formula; space group; method; reflectance (550 nm) [%]
SrCa5; Cm, No. 8; ML-r2SCAN meta-GGA; 75
Y2Ga; C2/m, No. 12; ML-r2SCAN meta-GGA; 49
Y2PtAl; P21/m, No. 11; ML-r2SCAN meta-GGA; 56
YHf11Ni; C2/m, No. 12; ML-r2SCAN meta-GGA; 55
Ti6InP2; P-62m, No. 189; ML-r2SCAN meta-GGA; 48
Hf6RhAu; Pm-3, No. 200; ML-r2SCAN meta-GGA; 65
Pd5B; C2/m, No. 12; ML-r2SCAN meta-GGA; 60
In3SbCu4; C2/m, No. 12; ML-r²SCAN+rVV10; 71